Surrogate-model predictions

ML-r²SCAN+rVV10 gives Hf2Si(101) [I4/mcm] on Nb2AlC(0001) [P63/mmc] an interface separation energy of 4.12 J/m².